AlSb (001) covered by Ta5Si3 by ML-r2SCAN meta-GGA -> interfacial energy 1.48 J/m²
ZnS (001) covered by Co2Si by ML-r2SCAN meta-GGA -> interfacial energy 1.72 J/m²